formula & space group & system & theory & remark & trap level Et − Ev (-/0) [eV] \\
\hline
Mg2TeO & I-42d & Te vacancy & ML-HSE06 & further charges may be stable & 2.90 \\
MgMoO4 (magnesium molybdate) & C2/m & nickel-on-molybdenum substitution (Ni(Mo)) & ML-HSE06 & further charges may be stable & 2.14 \\
ordered BeSn0.5Ge0.5Sb2 & I-4 & antimony antisite on the beryllium site (Sb(Be)) & ML-r2SCAN+rVV10 with HSE06 band edges & further charges may be stable & 0.69 \\
BaTh(BO3)2 & R-3 & Th vacancy & ML-HSE06 & further charges may be stable & 1.44 \\
GaMgCuSe3 & Cm & copper-site vacancy (V(Cu)) & ML-HSE06 & further charges may be stable & 0.11 \\
InAcTe2 & I4_1/amd & nitrogen-on-tellurium substitution (N(Te)) & ML-r2SCAN+rVV10 with HSE06 band edges & further charges may be stable & 0.00 \\
SnBeAsP & I2_12_12_1 & tellurium-on-tin substitution (Te(Sn)) & ML-HSE06 & further charges may be stable & 1.44 \\
AgAlTe2 & I-42d & Ag vacancy & ML-r2SCAN+rVV10 with HSE06 band edges & further charges may be stable & 0.06 \\